Machine-learning estimates, not calculations

ScAl₃ (111) on a BaMg₂Bi₂ (0001) substrate | ML-r²SCAN+rVV10 (remark: this method failed a lab check: work of separation) | work of separation: 1.11 J/m²
HfPdSn (110) on a MoO₃ (100) substrate | ML-r²SCAN+rVV10 | work of separation: 2.01 J/m²
NdGaO₃ (001) on a MoO₃ (100) substrate | ML-r²SCAN+rVV10 | work of separation: 0.83 J/m²
Pd₄Se (110) on a Sr₃P₄ (010) substrate | ML-r²SCAN+rVV10 (remark: this method failed a lab check: work of separation) | work of separation: 2.52 J/m²
Ta (100) on a PtSn₂ (110) substrate | ML-r²SCAN+rVV10 | work of separation: 2.98 J/m²
Ru (0001)/rutile-type GeO₂ (100) stack | ML-r²SCAN+rVV10 (remark: this method failed a lab check: a work of adhesion's change between two substrates) | work of separation: 1.53 J/m²
TiPtGe (100) on a cubic CdS (100) substrate | ML-r²SCAN+rVV10 | work of separation: 1.93 J/m²
Zn (0001) on a VTc (111) substrate | ML-r²SCAN+rVV10 | work of separation: 3.68 J/m²
V (100) on a Hf₃Ge (100) substrate | ML-r²SCAN+rVV10 | work of separation: 3.97 J/m²
Ta₂O₅ (110) on a Cu₃PSe₄ (010) substrate | ML-r²SCAN+rVV10 | work of separation: 0.46 J/m²
AgMg (110)/Pd₂Si (0001) stack | ML-r²SCAN+rVV10 (remark: this method has passed no lab check, and failed one on pairs that react) | work of separation: 2.4 J/m²
Pd₂B (110) on a ZrGe (001) substrate | ML-r²SCAN+rVV10 | work of separation: 2.89 J/m²
TiN (001)/LaGaO₃ (120) stack | ML-r²SCAN+rVV10 (remark: this method failed a lab check: a work of adhesion's change between two substrates) | work of separation: 1.18 J/m²
ThTe (110) on a Pd₄Se (110) substrate | ML-r²SCAN+rVV10 | work of separation: 3.66 J/m²
Pm-3m RuAl(100) on I-42d CdSiAs2(110) | ML-r²SCAN+rVV10 (remark: this method failed a lab check: work of separation) | work of separation: 4.01 J/m²
NbSe₃ (001) on a PtSn (101̄1) substrate | ML-r²SCAN+rVV10 | work of separation: 1.19 J/m²